A fitted model's guesses for known or invented materials:

Ta₃WMo₄ (space group No. 123) | ML-r2SCAN | smallest intraband plasma frequency: 6.89 eV
Ru₅CaRh₂ (space group No. 115) | ML-r2SCAN | smallest intraband plasma frequency: 2.87 eV